Machine-learning estimates, not calculations

Task: estimate the estimated HSE06 result for a complex of titanium at a hafnium site and a copper atom at an interstitial site in monoclinic HfO2.
Answer: charge-conserving binding energy for Ti_Hf(-1) + Cu_i(0) → Ti_Hf–Cu_i(-1) 0.85 eV

Task: estimate the ML-predicted HSE06 result for a Sr_Sn substitution next to zinc replacing a tin atom in rutile SnO2 in P42/mnm.
Answer: energy lowering upon pairing, Sr_Sn(-1) + Zn_Sn(0) → Sr_Sn–Zn_Sn(-1) 1.49 eV